Surrogate-model predictions for possibly hypothetical materials (not calculations):

ML-r²SCAN gives Ga2GeO5 (P-1) an electron Fröhlich coupling constant of 1.4.

ML-r2SCAN+rVV10 and r2SCAN gives Si3S4 (C2/m) an electron Fröhlich coupling constant of 0.6.

ML-r2SCAN+rVV10 and r2SCAN gives Cs4CdSb2Br12 (R-3m) an electron Fröhlich coupling constant of 2.9.

ML-r²SCAN gives NaSnGeO3(OH) (C2/m) an electron Fröhlich coupling constant of 2.1.

ML-r2SCAN+rVV10 and r2SCAN gives FrBr (Pm-3m) an electron Fröhlich coupling constant of 2.9.

ML-r²SCAN predicts that MgInAlF6 (P312) has an electron Fröhlich coupling constant of 8.

ML-r²SCAN predicts that Na3Ca3GaAs4 (P6_3mc) has an electron Fröhlich coupling constant of 0.8.

ML-r²SCAN predicts that SrGa2O4 (Ama2) has an electron Fröhlich coupling constant of 2.6.

ML-r²SCAN predicts that LiIrSe2 (R-3m) has an electron Fröhlich coupling constant of 0.5.

ML-r²SCAN predicts that DyBO3 (dysprosium orthoborate) (C2) has an electron Fröhlich coupling constant of 4.

ML-r²SCAN predicts that Ga2Ag2Se3S (P21) has an electron Fröhlich coupling constant of 0.37.

ML-r²SCAN gives Ag2Nb4O11 (Cc) an electron Fröhlich coupling constant of 4.

ML-r²SCAN gives CaH2Pa2O7 (C2/c) an electron Fröhlich coupling constant of 11.

ML-r²SCAN gives Ba2RuO2Se2 (C2/m) an electron Fröhlich coupling constant of 2.4.

ML-r²SCAN gives Ba3O4 (Pbcn) an electron Fröhlich coupling constant of 4.

ML-r²SCAN predicts that K2In2Al2As4O16(OH)2 (P-1) has an electron Fröhlich coupling constant of 2.4.

ML-r2SCAN+rVV10 and r2SCAN predicts that Mn2P2Se6 (R-3) has an electron Fröhlich coupling constant of 1.0.

ML-r²SCAN gives Sr2WO5 (C2) an electron Fröhlich coupling constant of 6.

ML-r²SCAN predicts that Ag47SbS24 (Amm2) has an electron Fröhlich coupling constant of 0.7.

ML-r²SCAN gives YGaOS2 (Pbcm) an electron Fröhlich coupling constant of 2.0.

ML-r²SCAN gives SrCaAs4H4O14 (P1) an electron Fröhlich coupling constant of 2.8.

ML-r2SCAN+U predicts that Sr3Y2O6 (I4/mmm) has an electron Fröhlich coupling constant of 3.7.

ML-r²SCAN gives HoSbO4 (P2/c) an electron Fröhlich coupling constant of 1.7.

ML-r²SCAN predicts that La2Bi2O7 (Cm) has an electron Fröhlich coupling constant of 3.7.